tetragonal IrLa$_2$S$_5$ (I4/m, #87); ML-DFT-r2SCAN; bulk resistivity × electron mean free path: 56.7 ×10⁻¹⁶ Ω m²
triclinic Zn$_7$Au$_4$Al (P-1, #2); ML-DFT-r2SCAN; bulk resistivity × electron mean free path: 15.3 ×10⁻¹⁶ Ω m²
monoclinic GaZn$_2$Rh$_4$Ge (C2/c, #15); ML-DFT-r2SCAN; bulk resistivity × electron mean free path: 16.7 ×10⁻¹⁶ Ω m²
monoclinic Ga$_3$V$_{11}$TiSi (Cm, #8); ML-DFT-r2SCAN; bulk resistivity × electron mean free path: 21.2 ×10⁻¹⁶ Ω m²
monoclinic Ga$_8$Pt$_2$Ir (C2/m, #12); ML-DFT-r2SCAN; bulk resistivity × electron mean free path: 17.3 ×10⁻¹⁶ Ω m²
cubic Au$_3$Tm (Pm-3m, #221); ML-DFT-r2SCAN; bulk resistivity × electron mean free path: 13.7 ×10⁻¹⁶ Ω m²
Y6Mg5P (Amm2); ML-DFT-r2SCAN; bulk resistivity × electron mean free path: 32.9 ×10⁻¹⁶ Ω m²
orthorhombic Zn$_2$Mg$_3$Sr$_3$ (Ibam, #72); ML-DFT-r2SCAN; bulk resistivity × electron mean free path: 22.0 ×10⁻¹⁶ Ω m²
Y3Zr2Sc3In6Se16 (R-3m); ML-r²SCAN+rVV10; bulk resistivity × electron mean free path: 540 ×10⁻¹⁶ Ω m²
SrRu4Sb6 (I-42m); ML-DFT-r2SCAN; bulk resistivity × electron mean free path: 47.9 ×10⁻¹⁶ Ω m²
Mo2NiB2 (P4/mbm); ML-DFT-r2SCAN; bulk resistivity × electron mean free path: 12.6 ×10⁻¹⁶ Ω m²
hexagonal Au$_6$CrVNb$_6$Mg$_4$ (P6$_3$22, #182); ML-DFT-r2SCAN; bulk resistivity × electron mean free path: 28.4 ×10⁻¹⁶ Ω m²
tetragonal Sn$_2$ScMn$_5$ (I4/mmm, #139); ML-DFT-r2SCAN; bulk resistivity × electron mean free path: 19.6 ×10⁻¹⁶ Ω m²
orthorhombic Ir$_3$AgBa (Fmm2, #42); ML-DFT-r2SCAN; bulk resistivity × electron mean free path: 23.4 ×10⁻¹⁶ Ω m²
Mo2Ta5Nb (I4/mmm); ML-DFT-r2SCAN; bulk resistivity × electron mean free path: 5.90 ×10⁻¹⁶ Ω m²
tetragonal GaPd$_2$SrSi (P4/nmm, #129); ML-DFT-r2SCAN; bulk resistivity × electron mean free path: 11.8 ×10⁻¹⁶ Ω m²
hexagonal ZnAgZr (P6$_3$/mmc, #194); ML-DFT-r2SCAN; bulk resistivity × electron mean free path: 12.8 ×10⁻¹⁶ Ω m²
Zr3CoIr2Cu3 (P-62m); ML-DFT-r2SCAN; bulk resistivity × electron mean free path: 18.0 ×10⁻¹⁶ Ω m²
cubic Ni$_{25}$Ba$_6$S$_{27}$ (Pm-3m, #221); ML-DFT-r2SCAN; bulk resistivity × electron mean free path: 40.2 ×10⁻¹⁶ Ω m²
Cu7Ni20AgW4 (C2/m); ML-DFT-r2SCAN; bulk resistivity × electron mean free path: 19.0 ×10⁻¹⁶ Ω m²
La4InGa3 (R-3m); ML-DFT-r2SCAN; bulk resistivity × electron mean free path: 27.4 ×10⁻¹⁶ Ω m²
HfZr10CoTc3 (Ima2); ML-DFT-r2SCAN; bulk resistivity × electron mean free path: 24.6 ×10⁻¹⁶ Ω m²
hexagonal LuN$_2$ (P6$_3$/mmc, #194); ML-DFT-r2SCAN; bulk resistivity × electron mean free path: 12.4 ×10⁻¹⁶ Ω m²
RbPdNp2S4 (Cmcm); ML-DFT-r2SCAN; bulk resistivity × electron mean free path: 102 ×10⁻¹⁶ Ω m²
CrRu3Ag2 (P21/m); ML-DFT-r2SCAN; bulk resistivity × electron mean free path: 14.2 ×10⁻¹⁶ Ω m²
orthorhombic Cd$_2$Sr$_3$Sb$_4$ (Pmn2$_1$, #31); ML-r²SCAN+rVV10; bulk resistivity × electron mean free path: 234 ×10⁻¹⁶ Ω m²
tetragonal Zn$_5$FeY (P4/mmm, #123); ML-DFT-r2SCAN; bulk resistivity × electron mean free path: 23.8 ×10⁻¹⁶ Ω m²
orthorhombic V$_{12}$Zr$_{10}$La$_2$Si$_{17}$C$_9$ (Fdd2, #43); ML-DFT-r2SCAN; bulk resistivity × electron mean free path: 34.4 ×10⁻¹⁶ Ω m²
BeAg11Mg4 (Amm2, No. 38); ML-DFT-r2SCAN; bulk resistivity × electron mean free path: 11.2 ×10⁻¹⁶ Ω m²
TiNiAs (P-62m); ML-DFT-r2SCAN; bulk resistivity × electron mean free path: 28.5 ×10⁻¹⁶ Ω m²
orthorhombic Ga$_3$PdY$_4$ (Pmm2, #25); ML-DFT-r2SCAN; bulk resistivity × electron mean free path: 23.6 ×10⁻¹⁶ Ω m²
orthorhombic Al$_{15}$Ni$_7$Ti$_8$ (Imm2, #44); ML-DFT-r2SCAN; bulk resistivity × electron mean free path: 40.6 ×10⁻¹⁶ Ω m²